Neural-network predictions for real and hypothetical materials.

With ML-DFT (r2SCAN), we obtain for SbZn2Al6 (Cmm2) a lowest plasmon frequency of 15.3 eV. Calculations on MoNi6Rh intermetallic (Fmmm) with ML-DFT (r2SCAN) yield a lowest plasmon frequency of 10.3 eV. Calculations on RhNi4 intermetallic (Pnma) with ML-DFT (r2SCAN) yield a lowest plasmon frequency of 10.4 eV. With ML-DFT (r2SCAN), we obtain for the titanium rhodium silicide Ti2Rh3Si (P4/mmm) a lowest plasmon frequency of 15.9 eV. With ML-DFT (r2SCAN), we obtain for BaTiIn2Sn intermetallic (I4mm) a lowest plasmon frequency of 11.5 eV. Calculations on Hf5Au3 intermetallic (P4/mmm) with ML-DFT (r2SCAN) yield a lowest plasmon frequency of 14.0 eV. Calculations on the calcium silver germanide Ca2AgGe3 (Fmmm) with ML-DFT (r2SCAN) yield a lowest plasmon frequency of 13.2 eV. With ML-DFT (r2SCAN), we obtain for Y7Ni13Sn2Ge8B2 (P-4m2) a lowest plasmon frequency of 16.0 eV. With ML-DFT (r2SCAN), we obtain for Cu6InTi6 intermetallic (Immm) a lowest plasmon frequency of 14.4 eV. With ML-DFT (r2SCAN), we obtain for Mn4Nb2V6Ga5Sn (P21/m) a lowest plasmon frequency of 17.5 eV. With ML-DFT (r2SCAN), we obtain for the niobium germanide Nb4Ge3 (I4/mcm) a lowest plasmon frequency of 20.4 eV. With ML-DFT (r2SCAN), we obtain for Ti3Mo intermetallic (Cmmm) a lowest plasmon frequency of 9.8 eV. With ML-DFT (r2SCAN), we obtain for Sc4NTe (C2/m) a lowest plasmon frequency of 15.2 eV. With ML-DFT (r2SCAN), we obtain for Y8In2Te2Se3S (P2/m) a lowest plasmon frequency of 15.3 eV. Calculations on V4Rh3 intermetallic (R-3m) with ML-DFT (r2SCAN) yield a lowest plasmon frequency of 10.1 eV. Calculations on Ta4GeC2Sb (P-6m2) with ML-DFT (r2SCAN) yield a lowest plasmon frequency of 21.4 eV. Calculations on the zirconium palladium gallium antimonide Zr2Pd4GaSb3 (P-4m2) with ML-DFT (r2SCAN) yield a lowest plasmon frequency of 15.2 eV. Calculations on Sc3Co13Ag5Pd3 (Im-3m) with ML-DFT (r2SCAN) yield a lowest plasmon frequency of 9.9 eV. With ML-DFT (r2SCAN), we obtain for VY5Al4 intermetallic (P4/mmm) a lowest plasmon frequency of 13.5 eV. With ML-DFT (r2SCAN), we obtain for Ti2IrHg2 intermetallic (I4/mmm) a lowest plasmon frequency of 11.4 eV. Calculations on Y3Sc3Ni intermetallic (C2/m) with ML-DFT (r2SCAN) yield a lowest plasmon frequency of 12.3 eV. Calculations on La2PdAl5 intermetallic (Amm2) with ML-DFT (r2SCAN) yield a lowest plasmon frequency of 13.2 eV. Calculations on the lutetium ruthenium boride LuRuB4 (Pbam) with ML-DFT (r2SCAN) yield a lowest plasmon frequency of 22.1 eV. Calculations on Y4SnPSe2 (P2/m) with ML-DFT (r2SCAN) yield a lowest plasmon frequency of 16.1 eV.